Surrogate-model predictions

{"compound": "La3TaO7 (001) [Cmcm]/GdGaO3 (001) [Pnma] junction", "method": "ML-estimated r²SCAN+rVV10", "work of interfacial separation [J/m²]": 2}
{"compound": "BaNb4O6 (001) [P4/mmm]/Ta5B6 (111) [Cmmm] junction", "method": "ML-estimated r²SCAN+rVV10", "work of interfacial separation [J/m²]": 1.9}
{"compound": "LaSn3 (111) [Pm-3m]/FeNi (101) [P4/mmm] junction", "method": "ML-estimated r²SCAN+rVV10", "work of interfacial separation [J/m²]": 2.8}
{"compound": "WN (0001) [P-6m2]/Sr2Ge (001) [Pnma] junction", "method": "ML-estimated r²SCAN+rVV10", "remark": "this method failed a lab check: work of separation", "work of interfacial separation [J/m²]": 2.8}
{"compound": "InP (110) [F-43m]/MgF2 (101) [P42/mnm] junction", "method": "ML-estimated r²SCAN+rVV10", "work of interfacial separation [J/m²]": 0.4}
{"compound": "Bi2Te2S (0001) [R-3m]/Ba3P2O8 (0001) [R-3m] junction", "method": "ML-estimated r²SCAN+rVV10", "work of interfacial separation [J/m²]": 0.2}
{"compound": "Mo2GaC (10-12) [P63/mmc]/GeO2 (110) [P42/mnm] junction", "method": "ML-estimated r²SCAN+rVV10", "remark": "this method failed a lab check: work of separation", "work of interfacial separation [J/m²]": 1.6}
{"compound": "P-1 Nb2Se9(001) on P-4m2 AlInAs2(001) [zincblende (100)]", "method": "ML-estimated r²SCAN+rVV10", "work of interfacial separation [J/m²]": 0.6}
{"compound": "P63mc MoN(11-20) on P63/mmc MoSe2(0001)", "method": "ML-estimated r²SCAN+rVV10", "remark": "this method failed a lab check: work of separation", "work of interfacial separation [J/m²]": 1.2}
{"compound": "GaF3 (10-14) [R-3c]/TlBr (110) [Pm-3m] junction", "method": "ML-estimated r²SCAN+rVV10", "work of interfacial separation [J/m²]": 0.4}
{"compound": "MgAg (100) [Pm-3m]/SrNiF6 (11-20) [R-3m] junction", "method": "ML-estimated r²SCAN+rVV10", "remark": "this method failed a lab check: work of separation", "work of interfacial separation [J/m²]": 5.3}
{"compound": "R-3m PtCoO2(11-20) on Cmcm ZrSi2(021)", "method": "ML-estimated r²SCAN+rVV10", "work of interfacial separation [J/m²]": 3.1}